Estimated by a model fitted to DFT

estimated hybrid DFT (HSE06) gives a pair made of B replacing Hf and W replacing Hf in m-HfO2 a binding energy for B_Hf⁻¹ + W_Hf⁰ → (B_Hf–W_Hf)⁻¹ (positive means attraction) of 0.24 eV.
ML-predicted hybrid DFT (HSE06) gives a pair made of F replacing N and Ti replacing Ga in wurtzite GaN a binding energy for F_N⁺² + Ti_Ga⁰ → (F_N–Ti_Ga)⁺² (positive means attraction) of 0.3 eV.